# Properties predicted by machine learning for possibly hypothetical materials (not calculations)

formula  symmetry  system  theory  E_vac − E_VBM [eV]
Ca4ZrN4  P-1  (0 0 1) surface, from the bulk band edges  ML-HSE06  2.5